A fitted model's guesses for possibly hypothetical materials.

| crystal | method | remark | result |
|---|---|---|---|
| 1L MoS2 channel with an a-In0.9Si0.1N1.03 dielectric | ML-r²SCAN with hybrid band edges | a learned potential made the glass; this method failed a lab check | conduction band discontinuity (In0.9Si0.1N1.03 relative to MoS2) -0.39 eV |
| 4H-SiC channel with an a-Mg0.5Zr0.5O0.91N0.39 dielectric | ML-r²SCAN with hybrid band edges | a learned potential made the glass; this method failed a lab check | conduction band discontinuity (Mg0.5Zr0.5O0.91N0.39 relative to 4H-SiC) -0.09 eV |